Surrogate-model predictions

cubic HfW2(100) with a cubic TaIr3(100) overlayer by surrogate r2SCAN+rVV10 -> work of separation 6.31 J/m²
cubic BaSnO3(110) with a L10 NbIr(110) overlayer by surrogate r2SCAN+rVV10 (remark: this method failed a lab check: work of separation) -> work of separation 2.84 J/m²
film of Ca(111) on BiOCl(001) by surrogate r2SCAN+rVV10 (remark: this method failed a lab check: a work of adhesion's change between two substrates) -> work of separation 0.82 J/m²
Im-3m Mo(110) on Pm-3m NdZn(100) by surrogate r2SCAN+rVV10 -> work of separation 3.55 J/m²
tetragonal AgGaSe2(101) with a tetragonal InGaSb2(100) [zincblende (110)] overlayer by surrogate r2SCAN+rVV10 -> work of separation 0.62 J/m²
film of TiAl(101) on ZnO(11−20) by surrogate r2SCAN+rVV10 (remark: this method failed a lab check: a work of adhesion's change between two substrates) -> work of separation 2.64 J/m²
Cmce Bi2TeO6(010) on F-43m AlP(100) by surrogate r2SCAN+rVV10 -> work of separation 2.9 J/m²
Zr(0001) on BaF2(110) (fluorite structure) by surrogate r2SCAN+rVV10 (remark: this method failed a lab check: a work of adhesion's change between two substrates) -> work of separation 0.93 J/m²